Output of a DFT surrogate for materials that may not exist (not calculations):

## ordered BaTe0.5S0.5(102) surface (#122)
ML-r2SCAN results
ionization potential (IP): 4.3 eV

## amorphous Sb31S10Te59
an ML model of a learned potential results
density ρ: 5.8 g/cm3

## CuS4N2H4Cl2(20-1) surface (#12), from the bulk band edges
ML-r2SCAN+rVV10 results
ionization potential (IP): 6.0 eV

## amorphous Ti57Si41B2 oxide
ML-r2SCAN results
remark: a learned potential made the glass
low-frequency dielectric constant: 11